Estimates for ideal, clean interfaces

Formula, Method, Remark, Work of separation [J m-2]
hexagonal WC(101̄0)/cubic CsPbF₃(110), ML-r2SCAN+rVV10, this method failed a lab check: work of separation, 0.75
Pm-3m Ti3InN(111) on Pnma Nb2C(100), ML-r2SCAN+rVV10, -, 3.73